Estimated by a model fitted to DFT

According to estimated r2SCAN+rVV10, the Ti (0001) (P63/mmc)/MnPt (001) (P4/mmm) interface has an interfacial work of separation of 4.6 J/m². At the estimated r2SCAN+rVV10 level, Pb (001) on a tugarinovite-structured MoO2 (010) substrate (remark: this method has passed no lab check, and failed one on pairs that react) shows an interfacial work of separation of 0.6 J/m². At the estimated r2SCAN+rVV10 level, the YPt2 (110) (Fd-3m)/Hf5Te4 (110) (I4/m) interface shows an interfacial work of separation of 1.9 J/m². At the estimated r2SCAN+rVV10 level, Fd-3m LaNi2(100) on Pnma Ca2SiO4(100) (remark: this method failed a lab check: work of separation) shows an interfacial work of separation of 1.3 J/m². According to estimated r2SCAN+rVV10, the MnPt (110) (P4/mmm)/Ta3N5 (001) (Cmcm) interface (remark: this method failed a lab check: work of separation) has an interfacial work of separation of 2.4 J/m². According to estimated r2SCAN+rVV10, the Mo2C (010) (Pbcn)/InN (10-10) (P63mc) interface (remark: this method failed a lab check: work of separation) has an interfacial work of separation of 3 J/m². According to estimated r2SCAN+rVV10, the RuAl (100) (Pm-3m)/PbZrO3 (011) (Pbam) interface (remark: this method failed a lab check: work of separation) has an interfacial work of separation of 2 J/m². According to estimated r2SCAN+rVV10, the Mo5Ge3 (110) (I4/mcm)/HoRh (111) (Pm-3m) interface has an interfacial work of separation of 3.6 J/m². According to estimated r2SCAN+rVV10, the Mg (10-10) (P63/mmc)/SrMg2N2 (0001) (P-3m1) interface (remark: this method failed a lab check: work of separation) has an interfacial work of separation of 0.9 J/m². According to estimated r2SCAN+rVV10, the Cu2ZnSnS4 (100) (I-4)/RbCl (100) (Fm-3m) interface has an interfacial work of separation of 0.1 J/m². According to estimated r2SCAN+rVV10, P63/mmc Cr2AlC(10-10) on P6/mmm LaGa2(10-12) has an interfacial work of separation of 2 J/m². At the estimated r2SCAN+rVV10 level, the YZn (100) (Pm-3m)/YPt2 (110) (Fd-3m) interface shows an interfacial work of separation of 3.6 J/m². At the estimated r2SCAN+rVV10 level, the PdAs2 (100) (Pa-3)/GaSb (110) (F-43m) interface (remark: this method failed a lab check: work of separation) shows an interfacial work of separation of 1 J/m². At the estimated r2SCAN+rVV10 level, Ga (010) on an ilmenite-structured ZnTiO3 (0001) substrate (remark: this method failed a lab check: a work of adhesion's change between two substrates) shows an interfacial work of separation of 1 J/m². At the estimated r2SCAN+rVV10 level, P63/mmc NiSb(10-10) on Fm-3m Co2FeAl(111) shows an interfacial work of separation of 2.9 J/m². At the estimated r2SCAN+rVV10 level, Sb (0001) on a SiC (11−20) (4H type) substrate (remark: this method failed its lab check) shows an interfacial work of separation of 0.9 J/m². According to estimated r2SCAN+rVV10, Pm-3m HfRu(100) on P63/m Ti3Se4(10-10) has an interfacial work of separation of 2.5 J/m². At the estimated r2SCAN+rVV10 level, the Ta5Si3 (110) (I4/mcm)/TbZn (110) (Pm-3m) interface shows an interfacial work of separation of 3.3 J/m². At the estimated r2SCAN+rVV10 level, the NiS (02-21) (R3m)/YB6 (110) (Pm-3m) interface shows an interfacial work of separation of 1.9 J/m². At the estimated r2SCAN+rVV10 level, Pm-3m YbIn(111) on R-3m Bi(01-15) shows an interfacial work of separation of 1.3 J/m². At the estimated r2SCAN+rVV10 level, the Hf2Si (101) (I4/mcm)/Ta (110) (Im-3m) interface shows an interfacial work of separation of 3.9 J/m². At the estimated r2SCAN+rVV10 level, Pm-3n Nb3Au(110) on C2/c LiTa3O8(110) (remark: this method failed a lab check: work of separation) shows an interfacial work of separation of 2.4 J/m². According to estimated r2SCAN+rVV10, Sc (0001) on a rock salt-structured HfC (001) substrate (remark: this method has passed no lab check, and failed one on pairs that react) has an interfacial work of separation of 2.8 J/m². At the estimated r2SCAN+rVV10 level, the TiC (100) (Fm-3m)/Ta2C (0001) (P-3m1) interface shows an interfacial work of separation of 4.4 J/m². According to estimated r2SCAN+rVV10, the Mg (0001) (P63/mmc)/V3Ge (111) (Pm-3n) interface has an interfacial work of separation of 2.3 J/m². According to estimated r2SCAN+rVV10, P63/mcm Zr5Si3(10-10) on Aea2 Si2CN4(100) (remark: this method failed a lab check: work of separation) has an interfacial work of separation of 2.5 J/m². According to estimated r2SCAN+rVV10, the Tl2PtCl6 (110) (Fm-3m)/Ag2O (110) (Pn-3m) interface has an interfacial work of separation of 0.7 J/m². At the estimated r2SCAN+rVV10 level, the Bi2TeO5 (100) (Aem2)/Cu2WS4 (001) (I-42m) interface shows an interfacial work of separation of 0.3 J/m². According to estimated r2SCAN+rVV10, Fe (110) on a cubic perovskite-structured KTaO3 (110) substrate (remark: this method failed a lab check: a work of adhesion's change between two substrates) has an interfacial work of separation of 1.2 J/m². At the estimated r2SCAN+rVV10 level, the Cu3Sn (001) (Pmmn)/Ag (100) (Fm-3m) interface shows an interfacial work of separation of 1.8 J/m². At the estimated r2SCAN+rVV10 level, the Y2C (10-14) (R-3m)/WC (10-10) (P-6m2) interface shows an interfacial work of separation of 3.1 J/m². At the estimated r2SCAN+rVV10 level, the YP (100) (Fm-3m)/Rb2Se3 (010) (Cmc21) interface (remark: this method failed a lab check: work of separation) shows an interfacial work of separation of 0.5 J/m².